These calculated values have been blurred a little, so none is exact

{"formula": "3C-SiC", "sg": "F-43m", "case": "V_C defect directly beside a single O atom replacing C", "xc": "approximate HSE06", "pair binding energy (O_C(+2) + v_C(+2) → O_C–v_C(+4)) [eV]": -1.78}
{"formula": "hafnon, HfSiO4", "case": "La on Hf's site next to Y on Hf's site", "xc": "approximate HSE06", "remark": "a lower state of La_Hf–Y_Hf(+1) may be missing", "transition level below conduction band (+1/0) [eV]": 7.23}
{"formula": "θ-Al2O3", "case": "Ga on the Al sublattice and an empty O lattice site side by side", "xc": "approximate HSE06", "energy released by the reaction Ga_Al(0) + v_O(-1) + e⁻ → Ga_Al–v_O(-2) [eV]": 1.14}
{"formula": "wurtzite AlN", "case": "Hf_Al-S_N pair", "xc": "approximate HSE06", "thermodynamic +2/+1 level above the valence band [eV]": 3.61}
{"formula": "germanium", "case": "Ga on Ge's site next to interstitial O", "xc": "approximate HSE06", "remark": "at or just beyond a band edge in HSE06", "E(+1/-1) − E_VBM [eV]": 0.29}
{"formula": "wurtzite GaN", "case": "Ca_Ga-Mn_Ga complex", "xc": "approximate HSE06", "-1/-2 level, VBM-referenced [eV]": 2.3}
{"formula": "Ga2O3", "sg": "C2/m", "case": "platinum migration by the interstitial mechanism, β-phase, charge +2", "xc": "approximate r2SCAN", "rate-limiting migration barrier (along [0 1 0]) [eV]": 1.48}
{"formula": "orthorhombic NiSi", "case": "mobile interstitial H", "xc": "approximate r2SCAN", "rate-limiting migration barrier (along [0 1 0]) [eV]": 0.08}
{"formula": "rock-salt TiN", "case": "P_N with a neighbouring V_N", "xc": "approximate r2SCAN", "migration energy (in all three dimensions) [eV]": 3.68}
{"formula": "HfO2", "sg": "Pca21", "case": "substitutional C on the O sublattice paired with a F atom occupying an O site", "xc": "approximate HSE06", "binding energy with pair and constituents neutral [eV]": 2.92}
{"formula": "molybdenite (MoS2)", "sg": "P63/mmc", "case": "nearest-neighbor pair of Nb on the Mo site and a N atom occupying a S site", "xc": "approximate HSE06", "transition level above valence band (-1/-2) [eV]": 1.08}
{"formula": "m-ZrO2", "case": "complex of nitrogen replacing an oxygen atom and titanium at a zirconium site", "xc": "approximate HSE06", "+4/+3 charge-state transition energy above the VBM [eV]": 1.21}